# Machine-learning estimates

| compound | method | remark | Young's modulus of elasticity [GPa] |
|---|---|---|---|
| Te-Mg-Ga-O glass (cation ratio Te:Mg:Ga = 76:20:4) | ML-r2SCAN+rVV10 | a learned potential made the glass | 49.4 |
| amorphous Sb36In21S43 | ML-r2SCAN+rVV10 | a learned potential made the glass | 33.7 |
| In-H-O glass (37 at.% H and 5 at.% O, balance In, mass density 2.113 g cm⁻³) | ML-r2SCAN+rVV10 | a learned potential made the glass | 57 |
| B-In-P-O glass (cation ratio B:In:P = 45:37:18) | ML-r2SCAN+rVV10 | a learned potential made the glass | 66 |
| Zr-Al-La-O glass (cation ratio Zr:Al:La = 49:28:23) | ML-r2SCAN+rVV10 | a learned potential made the glass | 120 |
| amorphous Ti81Sn11Mg8 oxide | ML-r2SCAN+rVV10 | a learned potential made the glass | 124 |
| amorphous B57N13Hf30 at 1.791 g/cm³ | ML-r2SCAN+rVV10 | a learned potential made the glass | 180 |
| Ta-Na-Zr-O glass (cation ratio Ta:Na:Zr = 50:38:12) | ML-r2SCAN+rVV10 | a learned potential made the glass | 72 |